These calculated values have been blurred a little, so none is exact.

Approximate r2SCAN+rVV10 predicts the W_sep for the rutile-type GeO₂(110)–Ir(001) interface (remark: this method failed a lab check: a work of adhesion's change between two substrates) to be about 1.49 J/m2.
Evaluating the ΔE_v (AgScO₂ relative to BeSe) for the rhombohedral AgScO₂(011̄2)/cubic BeSe(100) interface with approximate r2SCAN+rVV10 with HSE06 band edges gives -0.59 eV.
Here the upper-bound migration barrier for 3D percolation for Inᵢ diffusion in corundum Al₂O₃ (1+ charge state) is given by approximate r²SCAN as about 1.9 eV.
With exchange and correlation described by approximate HSE, the transition level ε(3+/2+) measured from the VBM for Mg_Hf–N_O in monoclinic HfO₂ (remark: Mg_Hf–N_O(+3) has rearranged away from the named sites) is 1.69 eV.
Approximate r²SCAN solute segregation energy at the strongest trapping site for the Ru(Mo) alloy at 900 K: about 0.13 eV.
In this work, the ΔE_c (AlAs₀.₂₅P₀.₇₅ relative to AlP) for AlP/AlAsP (P content 75%) on a (001) GaAs substrate at the approximate HSE06 with spin–orbit coupling level is 0.13 eV.
For Sn on Si's site next to Zr on Si's site in alpha-quartz SiO2 (P3221) (remark: the host may rearrange around Sn_Si–Zr_Si(-1)), the transition level ε(0/-) measured from the VBM at the approximate r²SCAN level of theory is 4.77 eV.
The approximate r²SCAN functional places the transition level ε(-/2-) measured from the VBM for Ag_Zn–Li_Zn in O1 Zn1 at 0.9 eV.
For reference, the approximate HSE06 with spin–orbit coupling ΔE_c (AlP₀.₆₈₇₅Sb₀.₃₁₂₅ relative to Al₀.₈₁₂₅Ga₀.₁₈₇₅As) for Al0.8125Ga0.1875As/AlP0.6875Sb0.3125 on GaAs(001) is about -0.42 eV.
Approximate PBE0 binding energy of the complex (N_O⁻ + Ti_Ga⁺ → (N_O-Ti_Ga)⁰, energy released on pairing) for N on O's site next to Ti on Ga's site in β-Ga2O3 (C2/m): about 1.04 eV.
The approximate HSE result for the binding energy of the complex (E_F at the VBM, energy released on pairing) of N_O–V_O in cassiterite (SnO₂) (remark: N_O–v_O(+6) may not be converged; the host may rearrange around N_O–v_O(+6); N_O(+5) can rearrange into a lower defect; N_O(+5) may not be converged; the host may rearrange around N_O(+5)) is about -2.48 eV.
Entry for C on Ga's site next to C on N's site in wurtzite GaN (P63mc): approximate r²SCAN metastable transition level ε(2+/+) measured from the VBM = about -0.19 eV.
The approximate r2SCAN+rVV10 result for the W_sep of monoclinic As₂Te₃(100) on trigonal BaSb₂O₆(101̄1) is 0.2 J/m2.
